V3MoMn4 intermetallic (space group Pmmm), neutral vacancy on the molybdenum sublattice (v_{Mo}), under molybdenum-rich conditions by ML-DFT (r2SCAN) => E_form 1.83 eV
TbHP4O12 (space group P2_1/c), neutral vacancy on the terbium sublattice (V_{Tb}), under terbium-rich conditions by ML-r2SCAN+U => E_form 16.49 eV
calcium cobalt oxide Ca3CoO4 (space group Pmmm), neutral vacancy on the oxygen sublattice (V_{O}), under oxygen-rich conditions by ML-DFT (r2SCAN) => E_form 5.75 eV
cesium gallium phosphide CsGaP (space group Immm), neutral vacancy on the gallium sublattice (V_{Ga}), under gallium-rich conditions by ML-DFT (r2SCAN) => E_form 1.23 eV
BiSb2Te (space group Imma), neutral Sb vacancy, Sb-rich by ML-r2SCAN+rVV10 => E_form -0.12 eV
BaHg2CuV2O8 (space group P-1), neutral vacancy on the mercury sublattice (v_{Hg}), under mercury-rich conditions by ML-DFT (r2SCAN) => E_form 1.28 eV
beryllium copper oxide Be2CuO3 (space group Immm), neutral vacancy on the oxygen sublattice (V_{O}), under oxygen-rich conditions by ML-DFT (r2SCAN) => E_form 3.81 eV
PCuSi (space group P63/mmc), neutral P vacancy, P-rich by ML-DFT (r2SCAN) => E_form 1.39 eV
Zn2SeSO6 (space group Cc), neutral vacancy on the sulfur sublattice (V_{S}), under sulfur-rich conditions by ML-DFT (r2SCAN) => E_form 6.03 eV
ScPdGa intermetallic (space group Pnma), neutral vacancy on the gallium sublattice (V_{Ga}), under gallium-rich conditions by ML-DFT (r2SCAN) => E_form 2.05 eV
NbMn2Sn5 intermetallic (space group I4/mmm), neutral vacancy on the niobium sublattice (V_{Nb}), under niobium-rich conditions by ML-DFT (r2SCAN) => E_form 0.64 eV
zirconium sulfide Zr2S (space group P-3m1), neutral vacancy on the zirconium sublattice (V_{Zr}), under zirconium-rich conditions by ML-r2SCAN+rVV10 => E_form 2.45 eV
barium strontium tungsten sulfide BaSr3W2S10 (space group Ama2), neutral vacancy on the sulfur sublattice (V_{S}), under sulfur-rich conditions by ML-DFT (r2SCAN) => E_form 1.98 eV
NaNb10Al3InCu (space group C2), neutral Nb vacancy, Nb-rich by ML-DFT (r2SCAN) => E_form 1.73 eV
Ti4Ta11 intermetallic (space group C2/m), neutral vacancy on the titanium sublattice (V_{Ti}), under titanium-rich conditions by ML-DFT (r2SCAN) => E_form 2.51 eV
hafnium cobalt silicide HfCo2Si2 (space group I4/mmm), neutral vacancy on the cobalt sublattice (V_{Co}), under cobalt-rich conditions by ML-DFT (r2SCAN) => E_form 1.53 eV
nickel tin oxide NiSn2O5 (space group Pm), neutral vacancy on the oxygen sublattice (V_{O}), under oxygen-rich conditions by ML-DFT (r2SCAN) => E_form 3.59 eV
Ag2BiAlS4 (space group Pmn21), neutral S vacancy, S-rich by ML-DFT (r2SCAN) => E_form 1.89 eV
Na6NiH10Pd (space group P4/mbm), neutral vacancy on the hydrogen sublattice (V_{H}), under hydrogen-rich conditions by ML-r2SCAN+rVV10 => E_form 0.82 eV
K4UO2(PO4)2 (space group P4_2/nmc), neutral vacancy on the oxygen sublattice (V_{O}), under oxygen-rich conditions by ML-DFT (r2SCAN) => E_form 4.01 eV
Sr2La2LuGa5O14 (space group P212121), neutral O vacancy, O-rich by ML-r2SCAN+U => E_form 4.49 eV
platinum arsenide Pt3As2 (space group Pnma), neutral vacancy on the platinum sublattice (V_{Pt}), under platinum-rich conditions by ML-DFT (r2SCAN) => E_form 0.59 eV
Er2Sn6P11Pt3 (space group Imm2), neutral Pt vacancy, Pt-rich by ML-DFT (r2SCAN) => E_form 1.72 eV
silver(I) dicyanamide (AgC2N3) (space group Pmmm), neutral vacancy on the nitrogen sublattice (V_{N}), under nitrogen-rich conditions by ML-DFT (r2SCAN) => E_form 1.65 eV